These calculated values have been blurred a little, so none is exact.

Question: For Au hopping between interstitial positions in boron nitride (P6_3/mmc, hexagonal, charge state +1), what is the Em in the (0 0 1) plane in approximate DFT-r2SCAN? Answer: 0.29 eV.
In the approximate DFT-r2SCAN description of Fe hopping between interstitial positions in zirconium orthosilicate (I4_1/amd, zircon-type, charge state +3, unpaired electrons: 5), the energy barrier for migration along [0 0 1] is about 0.51 eV.
Note that the approximate DFT-HSE06 migration barrier for 3D percolation for the C–vacancy pair moving on the N sublattice in boron nitride (P6_3/mmc, hexagonal, charge state 0) is about 5.9 eV.
In the approximate DFT-r2SCAN description of the Ti–vacancy pair moving on the Ag sublattice in elemental silver, the migration barrier for 3D percolation is about 1.28 eV.
For Be hopping between interstitial positions in tungsten diselenide (P6_3/mmc, bulk 2H, charge state +2), the Em in the (0 0 1) plane expected from approximate DFT-HSE06 is about 0.86 eV.
